Machine-learning estimates, not calculations

compound & symmetry & case & theory & result \\
\hline
α-Al2O3 & R-3c & interstitial Fe atom directly beside the C-on-Al substitution & ML-estimated HSE06 & binding energy (positive if they attract) (C_Al(-2) + Fe_i(0) → C_Al–Fe_i(-2)) 3.53 eV \\
zinc-blende ZnS & - & H interstitial paired with Hf on the Zn sublattice at nearest-neighbour distance & ML-HSE06 & binding energy (positive if they attract) (between neutral defects) 2.07 eV \\
wurtzite AlN & P63mc & one Mo atom in place of a host Al atom paired with one Be atom in place of a host Al atom at nearest-neighbour distance & estimated HSE06 & binding energy (positive if they attract) (between neutral defects) 3.06 eV \\
bulk 2H-MoS2 & - & O at a S site paired with a Mn interstitial & ML-HSE06 & binding energy (positive if they attract) (O_S(0) + Mn_i(+1) → O_S–Mn_i(+1)) 0.16 eV \\
zinc-blende SiGe & F-43m & nearest-neighbour pair of the Se-on-Ge substitution and the P-on-Ge substitution, an ordered alloy & ML-HSE06 & fixed-charge binding energy (q = 0) 0.37 eV \\
HfZrO4 & Pc & nearest-neighbor pair of a strontium atom occupying a hafnium site and indium substituting for hafnium, an ordered alloy & surrogate HSE06 & binding energy evaluated at the conduction band's bottom -0.26 eV \\
2H-WSe2 & P63/mmc & first-neighbour pair formed by Ga substituting for W and Na substituting for W & ML-predicted HSE06 & binding energy evaluated at mid-gap 0.65 eV \\
4H-SiC & - & Ga on Si's site next to interstitial Co & ML-predicted HSE06 & binding energy associated with Ga_Si(-1) + Co_i(+2) → Ga_Si–Co_i(+1) 1.32 eV \\
orthorhombic Si2N2O & - & V_Si-H_i pair & ML-predicted HSE06 & association energy for v_Si(0) + H_i(+1) → v_Si–H_i(+1) 2.05 eV \\
monoclinic ZrO2 & - & one Ca atom in place of a host Zr atom paired with the Hf-on-Zr substitution at nearest-neighbour distance & surrogate HSE06 & fixed-charge binding energy (q = 0) 0.02 eV \\
diamond cubic Si & - & chromium atom at an interstitial site next to interstitial silicon & ML-estimated HSE06 & neutral-state association energy 2.28 eV \\
wurtzite ZnO & - & complex of Mg on the Zn sublattice and one Mg atom in place of a host Zn atom at nearest-neighbour separation & surrogate HSE06 & equilibrium binding energy at mid-gap -0.01 eV \\